Properties predicted by machine learning for possibly hypothetical materials (not first-principles results).

ML-r²SCAN gives crystalline Ta3TiN4 on amorphous HfO2 with 2 O/nm² between them (remark: a learned potential made the glass) a unrelaxed work of separation of 3.7 J/m².